formula  space group  functional  predicted bandgap energy [eV]
Ni2AlP  P21/c  ML-GGA-PBEsol  0.00
Cu2MnTe3  Pmmn  ML-r2SCAN+rVV10  0.00
tetragonal U₂TiC₂  I4/mmm, no. 139  ML-r²SCAN  0.00
tetragonal Ba₂Pd₅P  I4mm, no. 107  ML-r²SCAN  0.00
Hf3Zr4Zn10Pd6Au12  P-3m1  ML-r²SCAN  0.00
trigonal SrAuNi₂Ga  P-31m, no. 162  ML-r²SCAN  0.00
KLa2AgS4  Cmcm  ML-r2SCAN+rVV10  1.74
monoclinic Gd₂MgHfO₆  P2₁/m, no. 11  ML-r²SCAN  4.42
orthorhombic PdCu₅  Cmmm, no. 65  ML-r²SCAN  0.00
triclinic Na₃Ca₂PaTl₃CrSe₉  P1, no. 1  ML-r2SCAN+rVV10  0.70
monoclinic CaZr₅Al₂  P2₁/m, no. 11  ML-r²SCAN  0.00
C10H13BrO4S  P-1  ML-r²SCAN  4.12
orthorhombic YbAgSe₂  P2₁2₁2₁, no. 19  ML-r2SCAN+rVV10  0.00
Sn(SeO3)2  P21/c  ML-r2SCAN+rVV10  4.05
monoclinic Ba₂PdAl  Cm, no. 8  ML-r2SCAN+rVV10  0.00
trigonal Ba₂OF₂  P-3m1, no. 164  ML-r²SCAN  4.02
monoclinic Tc₆VGe  C2/m, no. 12  ML-r²SCAN  0.00
hexagonal Ti₄SbPd₂S  P-6m2, no. 187  ML-r²SCAN  0.00
tetragonal LiNi₄Zn₈  I4/mmm, no. 139  ML-r²SCAN  0.00
orthorhombic KF  Pnma, no. 62  ML-r²SCAN  7.07
rhombohedral Ca₈AuAs₃Te₄  R-3m, no. 166  ML-r2SCAN+rVV10  1.22
orthorhombic Li₁₆Ti₈WMo₇O₄₈  Aem2, no. 39  ML-r2SCAN+U  2.91
tetragonal N₄CrTe₄  I-4, no. 82  ML-r²SCAN  0.00
hexagonal Y₄Be₂Zn₃Cd₂N  P-6m2, no. 187  ML-r²SCAN  0.00